Estimated by a model fitted to DFT

ML-predicted r2SCAN+rVV10 run on HfW2 (110)/pentatitanium trisilicide (10-10) interface finished: work of separation = 5.34 J/m^2
ML-predicted r2SCAN+rVV10 run on Pm-3m ZrIr3(110) on P21/m Nb2Se3(10-1) finished: work of separation = 2.2 J/m^2
ML-predicted r2SCAN+rVV10 run on pentatungsten trisilicide (110)/PrCuS2 (001) interface (remark: this method failed a lab check: work of separation) finished: work of separation = 2.06 J/m^2
ML-predicted r2SCAN+rVV10 run on sodium (110) coating on lanthanum scandate (001) (remark: this method failed a lab check: a work of adhesion's change between two substrates) finished: work of separation = 0.62 J/m^2
ML-predicted r2SCAN+rVV10 run on scandium trialuminide (100)/tantalum arsenide (001) interface finished: work of separation = 3.75 J/m^2
ML-predicted r2SCAN+rVV10 run on titanium trialuminide (101)/NbBO4 (110) interface (remark: this method failed a lab check: work of separation) finished: work of separation = 2.48 J/m^2
ML-predicted r2SCAN+rVV10 run on PaAs2 (001)/LaAsTe (001) interface (remark: this method failed a lab check: work of separation) finished: work of separation = 1.03 J/m^2
ML-predicted r2SCAN+rVV10 run on NbPd3 (001)/Cu6Sn5 (001) interface finished: work of separation = 3.17 J/m^2
ML-predicted r2SCAN+rVV10 run on palladium (111)/IrGe (001) interface finished: work of separation = 3.4 J/m^2
ML-predicted r2SCAN+rVV10 run on tantalum nitride (10-10) [P-6m2]/strontium nitride bromide (0001) interface (remark: this method failed a lab check: work of separation) finished: work of separation = 0.22 J/m^2
ML-predicted r2SCAN+rVV10 run on Pt3Te4 (0001)/zinc germanium arsenide (110) interface (remark: this method failed a lab check: work of separation) finished: work of separation = 0.35 J/m^2
ML-predicted r2SCAN+rVV10 run on Pmn21 Ag3PS4(010) on Cmce KO(110) finished: work of separation = 0.69 J/m^2
ML-predicted r2SCAN+rVV10 run on LaRh2 (100)/hafnium monosilicide (110) interface finished: work of separation = 3.67 J/m^2
ML-predicted r2SCAN+rVV10 run on zirconium monosilicide (111)/vanadium aluminum carbide (10-10) interface finished: work of separation = 2.02 J/m^2
ML-predicted r2SCAN+rVV10 run on P42/mnm Ti2N(110) on F-43m NdPdBi(110) (remark: this method failed a lab check: work of separation) finished: work of separation = 2.69 J/m^2
ML-predicted r2SCAN+rVV10 run on cobalt disilicide (111)/aluminum arsenate (0001) interface (remark: this method failed a lab check: work of separation) finished: work of separation = 0.91 J/m^2
ML-predicted r2SCAN+rVV10 run on lithium iodide (110)/potassium bismuth sulfide (10-14) interface finished: work of separation = 0.33 J/m^2
ML-predicted r2SCAN+rVV10 run on Fd-3m Fe3O4(100) on Fd-3m LaNi2(100) finished: work of separation = 2.4 J/m^2
ML-predicted r2SCAN+rVV10 run on I4/mmm TiAl3(112) on P-6m2 WC(11-20) finished: work of separation = 4.38 J/m^2
ML-predicted r2SCAN+rVV10 run on Fd-3m TiW(110) [bcc (110)] on I41/amd Sn(100) finished: work of separation = 3 J/m^2
ML-predicted r2SCAN+rVV10 run on BaPd (010)/thallium antimony telluride (11-20) interface (remark: this method failed a lab check: work of separation) finished: work of separation = 1.26 J/m^2
ML-predicted r2SCAN+rVV10 run on osmium (10-10)/CZTS (100) interface (remark: this method failed a lab check: work of separation) finished: work of separation = 2.52 J/m^2
ML-predicted r2SCAN+rVV10 run on Nb3Se4 (10-10)/dysprosium dihydride (111) interface finished: work of separation = 1.39 J/m^2
ML-predicted r2SCAN+rVV10 run on mercury polonide (110)/sodium iodide (100) interface (remark: this method failed a lab check: work of separation) finished: work of separation = 0.25 J/m^2
ML-predicted r2SCAN+rVV10 run on P63/mmc Ti2GaC(0001) on P63/mmc Nb2AlC(0001) finished: work of separation = 5.28 J/m^2
ML-predicted r2SCAN+rVV10 run on Pnma MoO3(100) on F-43m SiGe(110) finished: work of separation = 1.38 J/m^2
ML-predicted r2SCAN+rVV10 run on Cmcm HfSi2(001) on Pm-3m HoTl(110) finished: work of separation = 2.28 J/m^2
ML-predicted r2SCAN+rVV10 run on HoHg (100)/ditantalum nitride (10-10) interface finished: work of separation = 3.89 J/m^2
ML-predicted r2SCAN+rVV10 run on palladium disulfide (001)/sodium magnesium fluoride (010) interface finished: work of separation = 0.46 J/m^2
ML-predicted r2SCAN+rVV10 run on Pa-3 PdSb2(110) on P21/m MoTe2(001) finished: work of separation = 0.65 J/m^2
ML-predicted r2SCAN+rVV10 run on calcium hydride chloride (001)/copper zinc germanium sulfide (001) interface finished: work of separation = 0.38 J/m^2
ML-predicted r2SCAN+rVV10 run on Pbcn FeAl3Si2(110) on Fd-3m LaMg2(110) finished: work of separation = 2.44 J/m^2